Rough figures, taken from calculations and perturbed at random

{"compound": "α-Al2O3", "space_group": "No. 167", "system": "Cl replacing O neighboring Hf replacing Al", "method": "approximate HSE06 hybrid DFT", "binding energy (positive if they attract) (Cl_O(+1) + Hf_Al(0) → Cl_O–Hf_Al(+1)) [eV]": 0.25}
{"compound": "4H-SiC", "system": "P replacing C neighboring interstitial C", "method": "approximate HSE06 hybrid DFT", "remark": "P_C–C_i(+3) has rearranged away from the named sites", "transition level above valence band (+3/+2) [eV]": 0.63}
{"compound": "β-Ga2O3", "space_group": "C2/m", "system": "Be on Ga's site next to S on O's site", "method": "approximate HSE06 hybrid DFT", "remark": "S_O(+4) may not be converged; the host may rearrange around S_O(+4)", "binding energy (positive if they attract) (Be_Ga(-1) + S_O(+4) → Be_Ga–S_O(+3)) [eV]": 2.56}
{"compound": "polar orthorhombic HfO2", "system": "Li_i migration, charge state +1", "method": "approximate r2SCAN meta-GGA", "migration barrier (along [0 0 1]) [eV]": 1.51}